Machine-learning estimates, not calculations

According to surrogate HSE06, Ga on In's site next to Sc on In's site in bixbyite In2O3 (space group Ia-3) has a binding energy (positive if they attract) (Ga_In(0) + Sc_In(0) → Ga_In–Sc_In(0)) of -0.01 eV.
According to ML-HSE06, the $\mathrm{Li_{i}}$-$\mathrm{P_{N}}$ associate in w-AlN (remark: shallow levels aren't counted) has a transition level above valence band (+3/+2) of 0.13 eV.